# Predictions of a model fitted to DFT for real and hypothetical materials

Task: estimate the ML-r2SCAN+rVV10 result for Al(111) on Ga-ended Ti2GaC(0001) (211 MAX structure) (remark: this method failed a lab check).
Answer: work of interfacial separation per unit area 2.16 J m⁻²

Task: estimate the ML-r2SCAN result for the (104) surface of Fe5Au3 (P4/mmm).
Answer: r²SCAN ΔE$_{ads}$(H) -0.58 eV

Q: What does ML-r2SCAN+rVV10 give for P4$_{2}$/mnm MgF$_{2}$ (100) grown on P2$_{1}$/m PbTi$_{3}$O$_{7}$ (001) (remark: this method failed a lab check)?
A: The interface separation energy is 0.84 J m⁻².

Q: What does ML-r2SCAN, quasi-harmonic to first order give for CsKSb$_{2}$O$_{4}$ (C2)?
A: The average linear CTE at 300 K (r2SCAN) is 21.5 ppm/K.

Q: What does ML-r2SCAN+rVV10 give for R$\bar{3}$m SrCN$_{2}$ (01$\bar{1}$2) grown on Pbcn CaNb$_{2}$O$_{6}$ (010) (remark: this method failed a lab check)?
A: The interface separation energy is 1.01 J m⁻².

Q: What does ML-r2SCAN give for a-Ga$_{19}$Al$_{11.6}$Zn$_{6.6}$In$_{4.1}$O$_{58.7}$ (remark: a learned potential made the glass)?
A: The static dielectric constant is 11.1.

Task: estimate the ML-r2SCAN result for V$_{3}$W on a-SiO$_{2}$ (remark: a learned potential made the glass; this method failed a lab check).
Answer: EWF 3.97 eV

Q: What does ML-r2SCAN give for Li$_{6}$In$_{2}$Ga$_{12}$Se$_{3}$S$_{17}$ (C2)?
A: The ion-clamped dielectric constant (r²SCAN) is 5.56.

Task: estimate the ML-r2SCAN+U result for Sr$_{2}$AlMoO$_{6}$ (C2/c).
Answer: bulk modulus 172 GPa

Q: What does ML-HSE06 give for Ba$_{3}$Si$_{6}$O$_{12}$N$_{2}$ (Cm)?
A: The ε$_{inf}$ is 2.79.

Task: estimate the ML-r2SCAN+rVV10 result for La[Cu(OH)4](SO4)·H2O (P-1).
Answer: effective mass of holes 14.3 m_e

Task: estimate the ML-r2SCAN+rVV10 result for HfSe$_{2}$ monolayer/Pd (100).
Answer: W$_{ad}$ (unrelaxed) 1.36 J m⁻²